Compound  Space group  Case  Functional  Result
Mg12Zn3ReTe16  I-43m  -  ML-r2SCAN+rVV10  G-modulus 13 GPa
Sc3HfZrCN4  No. 107  (116) slab  ML-DFT (r2SCAN)  surface energy 1.6 J m-2
zirconium triselenide  No. 11  (100) slab, from the bulk band edges  ML-r2SCAN+rVV10  ionization potential (IP) 5.3 eV
PaP2O7  No. 43  (100) slab, from the bulk band edges  ML-r2SCAN+U  ionization potential (IP) 5.8 eV